Surrogate-model predictions

ML-predicted hybrid DFT (HSE06) predicts that P on Si's site next to interstitial Cr in 4H-SiC [P63mc] (remark: shallow levels aren't counted) has a transition level above valence band (+2/+1) of 1.71 eV.
ML-predicted hybrid DFT (HSE06) predicts that an Ag(Hf)-Cr(i) pair in monoclinic hafnia (remark: shallow levels aren't counted) has a transition level above valence band (-3/-4) of 5.63 eV.